Properties predicted by machine learning (not calculations):

| Formula | Symmetry | Method | Maximum ω_LO(Γ) [cm-1] |
|---|---|---|---|
| C20H18N4 | P-1 | ML-r2SCAN+rVV10 | 3330 |
| USiO5 | Pbcm | ML-r2SCAN+U | 1164 |
| LaPtAsO6 | P312 | ML-DFT (r2SCAN) | 718 |
| Fe3Gd2NdAc2O12 | I-4c2 | ML-r2SCAN+U | 666 |